Estimated by a model fitted to DFT

At the ML-predicted HSE06 level, substitutional Al on the Si sublattice paired with a N_i interstitial in 4H-SiC (P63mc) (remark: shallow levels aren't counted) shows an energy of the +1/0 transition above the valence band top of 0.53 eV. According to ML-HSE06, a complex of Te substituting for O and a Co interstitial in quartz-type GeO2 (remark: shallow levels aren't counted) has a +1/-1 level, VBM-referenced of 4.85 eV. According to ML-HSE06, the Ca_Al-Ni_i complex in α-Al2O3 has an equilibrium binding energy at the conduction band's bottom of 0.09 eV. According to ML-HSE06, the Nb_B-F_i pair in h-BN has a binding energy with pair and constituents neutral of 4.23 eV.